Machine-learning estimates, not calculations

[ML-r²SCAN+rVV10] P63mc CdBr2(0001) covered by Pnma SrGd2O4(100): W_sep = 0.3 J/m^2
[ML-r²SCAN+rVV10] F-43m SiC(110) covered by Fm-3m LiI(100): W_sep = 0.4 J/m^2
[ML-r²SCAN+rVV10] Fm-3m MnSe(100) covered by Pm-3m HoMg(100) (remark: this method failed a lab check: work of separation): W_sep = 2.2 J/m^2
[ML-r²SCAN+rVV10] Pa-3 SrN2O6(110) covered by Im-3m Nb(110) (remark: this method failed a lab check: work of separation): W_sep = 3 J/m^2
[ML-r²SCAN+rVV10] P21/c LaTaO4(001) covered by Pnnm CaBr2(010): W_sep = 0.5 J/m^2
[ML-r²SCAN+rVV10] Pm-3m CuAu3(100) covered by P63/mmc Pt2Si3(10-10): W_sep = 2.5 J/m^2
[ML-r²SCAN+rVV10] P4/nmm BaHfN2(001) covered by Ccce AuSn4(010) (remark: this method failed a lab check: work of separation): W_sep = 0.9 J/m^2
[ML-r²SCAN+rVV10] P-3m1 TiSe2(0001) on 6H SiC(0001)B (remark: this method failed a lab check: work of separation): W_sep = 0.9 J/m^2
[ML-r²SCAN+rVV10] P63/mmc La(0001) covered by Pm-3m TmTl(110): W_sep = 1.9 J/m^2
[ML-r²SCAN+rVV10] Cmcm TlI(001) covered by P-3m1 MgBr2(0001): W_sep = 0.2 J/m^2
[ML-r²SCAN+rVV10] I41/amd NbBO4(110) covered by P-6m2 NbN(10-10) (remark: this method failed a lab check: work of separation): W_sep = 0.7 J/m^2
[ML-r²SCAN+rVV10] P-3m1 Ho2O2Se(01-11) covered by C2/m As2Te3(001): W_sep = 0.4 J/m^2
[ML-r²SCAN+rVV10] P42/nmc Nb4O5(100) on R-3m Bi(01-12): W_sep = 1.9 J/m^2
[ML-r²SCAN+rVV10] P4/mmm SrNb4O6(001) covered by P63mc MoN(10-10): W_sep = 1.8 J/m^2
[ML-r²SCAN+rVV10] Pm-3n Nb3Te(110) on I41md TaAs(103): W_sep = 3.6 J/m^2
[ML-r²SCAN+rVV10] F-43m CdSe(110) on Fddd Sc2S3(001): W_sep = 0.5 J/m^2
[ML-r²SCAN+rVV10] P4/nmm Ta2Se(001) covered by P6/mmm TiB2(10-12): W_sep = 1.3 J/m^2
[ML-r²SCAN+rVV10] Pm-3m HoTl(111) covered by Cmcm Hf3AlN(010): W_sep = 3 J/m^2
[ML-r²SCAN+rVV10] P-3m1 Tm2O2S(0001) covered by Pm-3m TiRe(100) (remark: this method failed a lab check: work of separation): W_sep = 2.6 J/m^2
[ML-r²SCAN+rVV10] Pnma SrCaGe(001) covered by Pbcn W2C(010) (remark: this method failed a lab check: work of separation): W_sep = 2.2 J/m^2
[ML-r²SCAN+rVV10] Cmc21 Zn2PN3(100) covered by R-3m MgCN2(01-12): W_sep = 0.6 J/m^2
[ML-r²SCAN+rVV10] Fddd TiSi2(001) on R-3m Pt2Te3(0001): W_sep = 1 J/m^2
[ML-r²SCAN+rVV10] P6/mmm FeSn(20-21) on I4/mmm Sr4P2O(110) (remark: this method failed a lab check: work of separation): W_sep = 0.8 J/m^2
[ML-r²SCAN+rVV10] I-4 ZnAl2Te4(100) covered by P4/mmm TiAlN2(001) [rock salt (100)] (remark: this method failed a lab check: work of separation): W_sep = 0.7 J/m^2